Rough figures, taken from calculations and perturbed at random

crystal, symmetry, system, functional, remark, result
θ-Al2O3, -, Si_Al-V_O pair, approximate HSE06, -, 0/-1 charge-state transition energy above the VBM 5.72 eV
monoclinic HfO2, -, Ca on the Hf site beside C on the O site, approximate HSE06, the host may rearrange around C_O–Ca_Hf(+4), ε(+4/+2) − E_V 1.99 eV
4H-SiC, P63mc, one F atom in place of a host C atom and substitutional Sc on the Si site side by side, approximate HSE06, -, energy of the +1/0 transition above the valence band top 1.36 eV
monoclinic ZrO2, P21/c, complex of F substituting for O and a Ga atom occupying a Zr site, approximate HSE06, the host may rearrange around F_O–Ga_Zr(+2); the host may rearrange around Ga_Zr(+1), binding energy (positive if they attract) (F_O(+1) + Ga_Zr(+1) → F_O–Ga_Zr(+2)) -0.19 eV
GaN, P63mc, "migration of interstitial Mo, wurtzite, charge +3, unpaired electrons: 3", approximate HSE06, "If the spin changes on the way, to 1 unpaired electrons, the barrier in r2SCAN could be as low as 1.70 eV; If the spin changes on the way, to 1 unpaired electrons, the barrier in HSE06 could be as low as 1.93 eV", diffusion barrier (within the (0 0 1) plane) 1.98 eV
diamond cubic Si, Fd-3m, C at a site normally held by Si and As occupying one Si site on neighbouring sites, approximate HSE06, -, binding energy (positive if they attract) (between neutral defects) 0 eV